Within ML-r2SCAN+U, Ti2NaO4 [Pnma] is found to have a C66 of 92 GPa.
Be2Si3 [Pnma] was studied in ML-r²SCAN, where its C66 equals 74 GPa.
La6B3SbSe2 [C2/m] was studied in ML-r2SCAN+rVV10, where its C66 equals 34 GPa.
Within ML-r2SCAN+rVV10, C2H3AgN4 [C2/c] is found to have a C66 of 10 GPa.